Throughout this document, values are a machine-learned model's estimates of what the named functional would produce, not calculations or measurements. Some random noise has been added.

Property: relaxed interfacial work of separation; system: Rh(111) on CoSi(001) (FeSi structure) with a sheet density of 8.4e14 O atoms per cm² between them (remark: not checked against measurements); surrogate r2SCAN value: 1.7 J/m².
The interfacial work of separation for CuPd(110) on zircon-type YVO4(100) with 7.9 atoms of Ti per square nanometre trapped beneath the film (remark: not checked against measurements), according to surrogate r2SCAN, is 2.1 J/m2.
For the interfacial work of separation for the Ru(0001)-on-quartz-type GeO2(0001) interface carrying S at 13.1 atoms per nm² (remark: not checked against measurements), the surrogate r2SCAN value is about 0.0 J/m2.
Result for Ag(001) bonded to HfC(001) (rock salt structure) with a sheet density of 4.7e14 P atoms per cm² in between (remark: this method has passed no lab check, and failed one on pairs that react), surrogate r2SCAN+rVV10 level, work of separation: 1.4 J/m².
Note on an interface holding Cl at 0.83 monolayer coverage between W(110) and δ-MoN-type MoN(10-11) (remark: not checked against measurements): relaxed separation energy per unit area with surrogate r2SCAN is 1.3 J/m².
The surrogate r2SCAN+rVV10 result for the work of separation (relaxed separated slabs minus the joined interface, per unit area, with the impurity on its preferred side) of Cr(110) on TiSi-ended Mn5Si3-type Ti5Si3(10-11) with 8.2 N atoms per square nanometre between them (remark: this method has passed no lab check, and failed one on pairs that react) is 2.9 J/m2.
The surrogate r2SCAN functional places the relaxed work of adhesion for a film of In(101) on MgB2(10-11) (aluminium diboride structure) with Cr at 1.29 monolayer coverage at the interface (remark: not checked against measurements) at 2.9 J/m².
The surrogate r2SCAN data give the work of adhesion (energy per area to part the interface into relaxed surfaces, leaving the impurity where the energy is lower) for Al3Sc(111) on C49-type TiSi2(111) with N at an areal density of 8.7 nm^-2 trapped beneath the film (remark: not checked against measurements) as 1.2 J/m².
The surrogate r2SCAN+rVV10 data give the impurity-modified work of separation for Pd(111) on rutile-type IrO2(101) with an amount of H equivalent to 1/4 ML where the two meet (remark: this method has passed no lab check, and failed one on pairs that react) as 2.0 J/m².
